Output of a DFT surrogate (not calculations):

Q: What does ML-DFT (r2SCAN) give for CrFeRhS₆ in P3̄1m?
A: The spin polarization of the current is 10 %.

Task: estimate the ML-DFT (r2SCAN) result for tetramanganese nitride (Mn₄N) in Pm3̄m.
Answer: μ_0M_s 0.99 T

Task: estimate the ML-DFT (r2SCAN) result for Cd₄Ag₃ in Cm.
Answer: interband ε2 at 2 eV 17

Q: What does ML-r2SCAN+U give for Mg2MoS4 in P4122?
A: The mass-specific isochoric heat capacity at 298 K is 0.57 J/(g K).

Task: estimate the ML-DFT (r2SCAN) result for Ba2Na3Pd7O14 in C2/m.
Answer: D(EF) 0.19 per eV per atom

Q: What does ML-r2SCAN+rVV10 give for Zr10In3Sn3 in P-62m?
A: The Fermi-level density of states g(EF) in the presence of SOC is 0.50 per eV per atom.

Task: estimate the ML-DFT (r2SCAN) result for AuSn₂P in R3̄m.
Answer: reflectance at the dip minimum 72 %

Q: What does ML-DFT (r2SCAN) give for TlPbAu₁₀ in P1?
A: The C11 is 121 GPa.

Q: What does ML-DFT (r2SCAN) give for La8Zr12Co5Cu5Ag10 in P-4m2?
A: The D(EF) is 0.8 per eV per atom.

Task: estimate the ML-DFT (r2SCAN) result for La₂Cd₂Sn₂O in I4/mmm.
Answer: Poisson ratio 0.28

Q: What does ML-DFT (r2SCAN) give for Al2Au2In3 in C2/m?
A: The daylight transmission at 10 nm thickness is 15 %.

Q: What does ML-DFT (r2SCAN) give for SrO₂Sn₉ in P4/mmm?
A: The reflectivity for light of wavelength 450 nm is 69 %.